The Ni_S–S_Ni double antisite in Ni2 O8 S3 (P63mc, No. 186) (charge: 0) was studied in ML-r2SCAN+U, where its defect formation energy E_form of a closely spaced antisite pair equals 3.07 eV.
Within ML-r2SCAN+rVV10, the W_Y–Y_W double antisite in N4 W1 Y2 (Fd-3m, No. 227) (charge: 0) is found to have a defect formation energy E_form of a closely spaced antisite pair of 2.95 eV.
The La_Mn–Mn_La double antisite in La4 Mn1 S1 Se6 (P63mc, No. 186) (charge: 0) was studied in ML-r²SCAN, where its defect formation energy E_form of a closely spaced antisite pair equals 1.59 eV.
The In_Ni–Ni_In double antisite in In3 Ni2 (P-3m1, No. 164) (charge: 0) was studied in ML-r²SCAN, where its defect formation energy E_form of a closely spaced antisite pair equals 2.21 eV.
Within ML-r²SCAN, the Hf_Ta–Ta_Hf double antisite in C4 Hf1 Mo2 Ta1 (R3c, No. 161) (charge: 0) is found to have a defect formation energy E_form of a closely spaced antisite pair of -0.22 eV.
Within ML-r²SCAN, the B_Rh–Rh_B double antisite in B2 La1 Rh2 (Fddd, No. 70) (charge: 0) is found to have a defect formation energy E_form of a closely spaced antisite pair of 2.12 eV.
The Hf_Ta–Ta_Hf double antisite in Hf3 Ta1 (Pmmn, No. 59) (charge: 0) was studied in ML-r²SCAN, where its defect formation energy E_form of a closely spaced antisite pair equals 0.24 eV.
Within ML-r²SCAN, the Mg_Y–Y_Mg double antisite in C11 Mg12 Se3 W4 Y6 (P2/c, No. 13) (charge: 0) is found to have a defect formation energy E_form of a closely spaced antisite pair of 1.47 eV.
Within ML-r²SCAN, the Cu_Tl–Tl_Cu double antisite in Cu2 O5 Tl2 (Pna21, No. 33) (charge: 0) is found to have a defect formation energy E_form of a closely spaced antisite pair of 1.05 eV.
Within ML-r2SCAN+rVV10, the As_Ga–Ga_As double antisite in ordered GaAs0.5P0.5 (R3m, No. 160) (charge: 0) is found to have a defect formation energy E_form of a closely spaced antisite pair of 2.79 eV.
Within ML-r²SCAN, Fe and Ge on each other's sites in Fe7Ge3 (R-3m) (charge: 0) is found to have a defect formation energy E_form of a closely spaced antisite pair of 0.23 eV.
Within ML-r2SCAN+rVV10, the Cu_Hg–Hg_Cu double antisite in Cu1 Hg2 In1 Se4 (I-4, No. 82) (charge: 0) is found to have a defect formation energy E_form of a closely spaced antisite pair of 0.13 eV.
The Ga_In–In_Ga double antisite in luzonite-type In0.25Ga0.75As (charge: 0) was studied in ML-r2SCAN+rVV10, where its defect formation energy E_form of a closely spaced antisite pair equals -0.15 eV.
The Bi_Gd–Gd_Bi double antisite in Bi2 F1 Gd1 Se4 (P4/mmm, No. 123) (charge: 0) was studied in ML-r²SCAN, where its defect formation energy E_form of a closely spaced antisite pair equals 0.46 eV.
U and S on each other's sites in orthorhombic Na₃US₄ (No. 65) (charge: 0) was studied in ML-r2SCAN+rVV10, where its defect formation energy E_form of a closely spaced antisite pair equals 6.79 eV.
Within ML-r²SCAN, the Ir_Ti–Ti_Ir double antisite in Ir3 Ti1 (Pm-3m, No. 221) (charge: 0) is found to have a defect formation energy E_form of a closely spaced antisite pair of 2.40 eV.